| formula | symmetry | method | hole effective mass in the ab plane [m_e] |
|---|---|---|---|
| Rb₄V₂O₇ | P6₃/mmc | ML-r2SCAN | 5.2 |
| Rb₂BaSnS₄ | I4̄2m | ML-r²SCAN+rVV10 | 1.88 |
| AcPdNpO₆ | P3̄1c | ML-r2SCAN | 6.8 |
| Ca₆P₃N | R3̄ | ML-r²SCAN+rVV10 | 4.8 |
| Cs₃In₂Br₉ | R3̄c | ML-r²SCAN+rVV10 | 2.04 |
| ZnHgCd2Se4 | I-42m | ML-r²SCAN+rVV10 | 0.67 |
| CoGaAlS4 | P4122 | ML-r²SCAN+rVV10 | 3.8 |
| KAgTc₂O₈ | P3̄m1 | ML-r2SCAN | 6.7 |
| CuGaSnTe₄ | I4̄ | ML-r2SCAN | 0.37 |
| Ba₁₂InB₃P₄O₂₈ | P4̄2₁m | ML-r2SCAN | 10.5 |
| Ra₂VO₄ | I4/mmm | ML-r²SCAN+U | 3.4 |
| K4Tc2OBr10 | I4/mmm | ML-r²SCAN+rVV10 | 3.8 |